Surrogate-model predictions

crystal, space group, case, functional, remark, result
monoclinic ZrO2, P21/c, Mg_Zr-O_i complex, ML-predicted HSE06, shallow levels aren't counted, E(0/-2) − E_VBM 1.75 eV
c-Si, -, 1NN complex of H at an interstitial site with interstitial Ni, surrogate HSE06, shallow levels aren't counted, thermodynamic charge transition level (+1/-1) from the valence band 0.63 eV
hexagonal BN, -, In on B's site next to Mg on B's site, ML-estimated HSE06, shallow levels aren't counted, energy of the 0/-1 transition above the valence band top 2.46 eV
"Hf0.5Zr0.5O2 in hafnia's polar orthorhombic form, with Hf and Zr in alternate (001) planes", -, Ca_Hf-Sr_Zr complex, ML-HSE06, shallow levels aren't counted, 0/-2 level relative to the VBM 1.29 eV
α-Al2O3, -, C substituting for Al paired with Sn on the Al site, estimated HSE06, shallow levels aren't counted, +1/0 level relative to the VBM 4.43 eV
rutile GeO2, P42/mnm, O vacancy beside Zr in place of one Ge atom, surrogate HSE06, shallow levels aren't counted, position of the +2/0 level above the VBM 2.63 eV
ceria (CeO2), -, zinc substituting for cerium next to the cerium vacancy, ML-HSE06, shallow levels aren't counted, thermodynamic 0/-1 level above the valence band 1.11 eV
zinc-blende AlAs, -, Nb-on-Al substitution paired with the As vacancy at nearest-neighbour distance, ML-estimated HSE06, shallow levels aren't counted, ε(+1/0) referenced to the valence band edge 1.05 eV